Machine-learning estimates, not calculations

LiCl(100)/Y$_3$TaO$_7$(010) interface
functional: ML-estimated r²SCAN+rVV10
interface separation energy: 0.7 J/m2

P63/mmc AlTi4N3(0001) on P63/mmc Re(10-10)
functional: ML-estimated r²SCAN+rVV10
interface separation energy: 5.37 J/m2

MgTiO$_3$(0001)/ZnV$_2$O$_6$(201) interface
functional: ML-estimated r²SCAN+rVV10
interface separation energy: 1.11 J/m2

Ca(111)/RbSmS$_2$(11$\bar{2}$0) interface
functional: ML-estimated r²SCAN+rVV10
remark: this method failed a lab check: work of separation
interface separation energy: 1.15 J/m2